# A fitted model's guesses

GeN2 (space group Pa-3) by ML-r2SCAN => optical dielectric constant 6.96
AsPS3 (space group P21/c) by ML-r2SCAN => electronic dielectric permittivity εel (r2SCAN meta-GGA) 5.96